Values estimated by a neural network (not calculations)

With ML-r²SCAN+rVV10, we obtain for the (001) facet of Ga₅S₄ (P1̄) a surface energy of 0.32 J/m^2.
With ML-DFT (r2SCAN), we obtain for the (001) surface of SnCuGe (Pnma) a surface energy of 0.58 J/m^2.
Calculations on the (110) surface of Cd2(SO4)(OH)2 (C2/c) with ML-DFT (r2SCAN) yield a surface energy of 0.47 J/m^2.
Calculations on the (132) facet of Co₂Ta₂O₇ (C2/m) with ML-DFT (r2SCAN) yield a surface energy of 0.80 J/m^2.
With ML-DFT (r2SCAN), we obtain for the (321) facet of Ga₄Co₉Te₂ (I4̄2m) a surface energy of 1.01 J/m^2.
With ML-r²SCAN+U, we obtain for the (010) surface of PbSc2TeO8 (Cmmm) a surface energy of 0.85 J/m^2.
Calculations on the (010) facet of ZrCuRbS₃ (Cmcm) with ML-DFT (r2SCAN) yield a surface energy of 0.34 J/m^2.
Calculations on the (100) facet of LiIn₂PtPd₄ (Pbam) with ML-r²SCAN+rVV10 yield a surface energy of 1.65 J/m^2.
With ML-r²SCAN+rVV10, we obtain for the (102) facet of In₂BrI₂ (P4/mmm) a surface energy of 0.16 J/m^2.
Calculations on the (231) surface of Co3Si5 (I4/m) with ML-DFT (r2SCAN) yield a surface energy of 1.67 J/m^2.
With ML-r²SCAN+rVV10, we obtain for the (120) surface of LiCuMn7Te12 (P2/m) a surface energy of 0.47 J/m^2.
With ML-r²SCAN+rVV10, we obtain for the (102) facet of GaCa₃As₃ (Pnma) a surface energy of 0.82 J/m^2.
With ML-DFT (r2SCAN), we obtain for the (112) surface of Ga3Si2Ir2Pt4Au (Cm) a surface energy of 1.47 J/m^2.
With ML-DFT (r2SCAN), we obtain for the (001) facet of LaSr₅O₆ (C2/m) a surface energy of 0.59 J/m^2.
With ML-DFT (r2SCAN), we obtain for the (11-1) surface of AlGa3Te3Pd56Se (C2/c) a surface energy of 1.39 J/m^2.
Calculations on the (100) facet of Ir₃Ni (I4/mmm) with ML-DFT (r2SCAN) yield a surface energy of 2.76 J/m^2.
Calculations on the (101) facet of Zr₃SiN₂ (Fmm2) with ML-DFT (PBEsol) yield a surface energy of 1.86 J/m^2.
Calculations on the (100) facet of LiSbSe₂ (P4₁2₁2) with ML-r²SCAN+rVV10 yield a surface energy of 0.30 J/m^2.
Calculations on the (011) surface of Lu3Cu4Ni4 (Immm) with ML-DFT (r2SCAN) yield a surface energy of 1.68 J/m^2.
With ML-r²SCAN+rVV10, we obtain for the (211) surface of BaScSbAs2P3 (P4/mmm) a surface energy of 0.59 J/m^2.
Calculations on the (110) facet of Sn₁₆CuMg₁₅As₃₂ (P2) with ML-DFT (r2SCAN) yield a surface energy of 0.66 J/m^2.
With ML-r²SCAN+rVV10, we obtain for the (010) surface of ZnGe2F6 (Pmn21) a surface energy of 0.22 J/m^2.
With ML-DFT (r2SCAN), we obtain for the (100) facet of Sc₅SiS₄ (I4/m) a surface energy of 0.82 J/m^2.
With ML-DFT (r2SCAN), we obtain for the (311) facet of Zn₄NbZr (F4̄3m) a surface energy of 1.87 J/m^2.